ML-r2SCAN gives BaCa₄TeF₈ [P-1, No. 2] (remark: without LO-TO splitting) a top zone-centre optical mode of 400 cm^-1.
ML-r²SCAN+U predicts that BiMnNbO6 [P-31c] (remark: without LO-TO splitting) has a top zone-centre optical mode of 732 cm^-1.